Q: What does ML-r²SCAN give for Sr<sub>5</sub>Ga<sub>5</sub>Sn [P-6m2]?
A: The plasma frequency is 2.41 eV.